Properties predicted by machine learning for possibly hypothetical materials

With ML-HSE06, we obtain for the (0 1 0) surface of NiSi₂B₂₉As₃₁ (Cm) (from the bulk band edges) an ionization potential (IP) of 5.12 eV. Calculations on the (022̄1) surface of Hf₂Zr₂GaBrO₉ (R3) (from the bulk band edges) with ML-HSE06 yield an ionization potential (IP) of 7.59 eV.